Please note that all values here are machine-learned estimates of the indicated method's results, not actual calculations or measurements. Some random noise has been added.

Using surrogate r2SCAN, we find that the segregation energy for the Al-on-Ge substitution at the buried interface of LaSi-covered Ge(110) (remark: an idealized interface) is -0.7 eV.
For reference, the surrogate r2SCAN segregation energy (dopant energy at the best interface site minus that inside the semiconductor) for one Nb atom in an interstitial position at the interface of RhO2 on SiGe(001) (remark: an idealized interface) is -3.8 eV.
Within the surrogate r2SCAN approximation, the interfacial segregation energy for one Be atom in place of a host Si atom at the junction of amorphous Al0.5Ca0.5O0.91N0.23 and Si3Ge(001) (remark: an idealized interface; a learned potential made the glass) takes the value about -1.0 eV.
The entry for Pd(001) on β-silicon nitride-type Si3N4(0001) with S impurities at 4.0e14 cm⁻² between them (remark: this method failed its lab check) records the surrogate r2SCAN+rVV10 relaxed separation energy per unit area as 1.1 J/m2.
This section concerns the 1NN complex of Bi occupying one O site with substitutional Y on the Sn site in SnO (P4/nmm) (remark: all defects neutral), whose pair binding energy in surrogate HSE06 is about -0.6 eV.
Q: What is the surrogate HSE06 pair binding energy (energy of the isolated neutral defects minus that of the neutral pair) for the 1NN complex of an extra Cr atom between lattice sites with Pt on the Si sublattice in SiGe, ordered as zinc blende (the real alloy is random)? A: about 1.91 eV.
The surrogate HSE06 data give the interstitial-to-cluster binding energy for interstitial Mo added to a vacancy decorated with three Ga on adjacent substitutional sites in germanium (remark: all defects neutral) as about 2.9 eV.
The value we adopt for the surrogate r2SCAN+rVV10 interfacial work of separation (both surfaces relaxed, impurity retained by the one that binds it more strongly) of RuAl(110) bonded to β-silicon nitride-type Si3N4(10-10) with N at a coverage of 0.44 ML in between (remark: this method failed its lab check) is 2.3 J/m2.
Using surrogate HSE06, we find that the defect-defect binding energy for the nearest-neighbour pair of the Br_N substitutional defect and one Cl atom in an interstitial position in cubic BN (remark: all defects neutral) is 3.0 eV.
The relaxed separation work for Ru(0001)/O-ended delafossite-type PdCoO2(0001) with B at 6.3 atoms per nm² between film and substrate (remark: not checked against measurements), according to surrogate r2SCAN, is 3.1 J/m².
In this work, the pair dissociation energy (energy needed to split the neutral pair into isolated neutral defects) for the nearest-neighbour configuration of an extra N atom between lattice sites and one P atom in place of a host N atom in BN (P63/mmc) at the surrogate HSE06 level is 3.0 eV.
In the surrogate r2SCAN description of Bi(0001) on Sc-ended ScB2(0001) (aluminium diboride structure) with 8.1e14 atoms/cm² of H between them (remark: not checked against measurements), the separation energy per unit area (after relaxation, impurity kept on the side that minimizes the energy) is 0.6 J/m2.
The entry for an interface holding 7.5 C atoms per square nanometre between TiN(001) and ζ-Fe2N-type Mo2C(111) (remark: this method has passed no lab check, and failed one on pairs that react) records the surrogate r2SCAN+rVV10 relaxed separation work (lower of the values for leaving the impurity on the film or on the substrate) as 1.9 J/m2.
